Machine-learning estimates for materials that may not exist (not simulated directly):

SrCa2Y2Si2S10 (Cc, monoclinic)
functional: ML-HSE
predicted band gap: 3.74 eV

ordered K1.5Na0.5Se (Ibam, orthorhombic)
functional: ML-G0W0 with spin-orbit coupling
predicted band gap: 3.88 eV

Hf6IrMo11O48 (Cm, monoclinic)
functional: ML-HSE
predicted band gap: 2.09 eV

TaNbNi3P2Au2 (I-43m)
functional: ML-HSE
predicted band gap: 0.22 eV

Sr4Zn4Tc2O13 (I-4m2, tetragonal)
functional: ML-HSE
predicted band gap: 1.60 eV

LuYMgSnO6 (P21, monoclinic)
functional: ML-DD-r²SCANH with spin-orbit coupling
predicted band gap: 7.03 eV

Na2GeS3 (P21/c, monoclinic)
functional: ML-HSE06+D3
predicted band gap: 3.65 eV

CuTi3S6 (I41/amd, tetragonal)
functional: ML-HSE
predicted band gap: 0.00 eV

RuAs2Sb2 (P3m1, trigonal)
functional: ML-DD-r²SCANH with spin-orbit coupling
predicted band gap: 0.49 eV

K2GdBr5 (Pnma)
functional: ML-HSE
predicted band gap: 5.00 eV

C5H8BrMgF2PO2 (P21/m, monoclinic)
functional: ML-HSE
predicted band gap: 6.05 eV

MgMn(SeO4)2 (P-3m1)
functional: ML-HSE
predicted band gap: 4.30 eV

Be3ZnGe6O16 (R-3)
functional: ML-HSE
predicted band gap: 5.12 eV

EuBr2 (P21/c, monoclinic)
functional: ML-HSE
predicted band gap: 3.44 eV

K7BaSbTe3 (R-3m, rhombohedral)
functional: ML-HSE
predicted band gap: 1.61 eV

YUNbAl2O10 (P1, triclinic)
functional: ML-HSE
predicted band gap: 3.49 eV